Surrogate-model predictions

zircon-type ZrSiO4, pair made of Zr-site Cd and Si-site Ga (CdZr–GaSi); estimated HSE06; binding energy E_b for Cd(Zr)^0 + Ga(Si)^+ → (Cd(Zr)–Ga(Si))^+ (isolated defects minus complex) 0.54 eV
c-indium sesquioxide, pair made of In-site Fe and In-site Zr (FeIn–ZrIn); surrogate HSE06; binding energy E_b for neutral pair from neutral constituents (isolated defects minus complex) 0.66 eV
quartz (silicon(IV) oxide) (space group P3_221), pair made of Si-site Li and interstitial Li (Li(Si)–Li(i)); ML-estimated HSE06; binding energy E_b for Li(Si)^2- + Li(i)^+ → (Li(Si)–Li(i))^- (isolated defects minus complex) 3.32 eV
zinc-blende Si0.5Ge0.5 (space group F-43m), pair made of Si-site C and Ge-site Mg (CSi–MgGe), atomically ordered alloy; estimated HSE06; binding energy E_b for neutral pair from neutral constituents (isolated defects minus complex) 0.83 eV
3C-SiC (space group F-43m), O on C's site next to S on Si's site; ML-predicted HSE06; binding energy E_b for neutral pair from neutral constituents (isolated defects minus complex) 2.5 eV
CuAu-I ordered In0.5Ga0.5As, pair made of In-site La and In-site Sn (LaIn–SnIn), atomically ordered alloy; ML-HSE06; binding energy E_b for neutral pair from neutral constituents (isolated defects minus complex) 0.01 eV
GaAs (gallium monoarsenide), pair made of interstitial F and interstitial Li (F(i)–Li(i)); ML-HSE06; binding energy E_b for p-type limit, E_F = E_v (isolated defects minus complex) 0.11 eV
fluorite cerium(IV) oxide, pair made of Ce-site Ti and an O monovacancy (TiCe–VO); ML-HSE06; binding energy E_b for Ti(Ce)^0 + V(O)^+ → (Ti(Ce)–V(O))^+ (isolated defects minus complex) 0.66 eV
HfZrO4 (space group Pc), Ge on Zr's site next to interstitial Fe, an ordered alloy; ML-estimated HSE06; binding energy E_b for Fermi level at the host's own trapped hole's level (isolated defects minus complex) 0.54 eV
ZnO (zinc monoxide), pair made of an O monovacancy and interstitial N (V(O)–N(i)); ML-predicted HSE06; binding energy E_b for n-type limit, E_F = E_c (isolated defects minus complex) 1.14 eV
GaN (gallium mononitride), pair made of Ga-site Na and N-site P (NaGa–PN); ML-estimated HSE06; binding energy E_b for Na(Ga)^0 + P(N)^0 → (Na(Ga)–P(N))^0 (isolated defects minus complex) 1.15 eV
2H-WSe2 (space group P63/mmc), C on W's site next to interstitial Na; ML-estimated HSE06; binding energy E_b for neutral pair from neutral constituents (isolated defects minus complex) 1.56 eV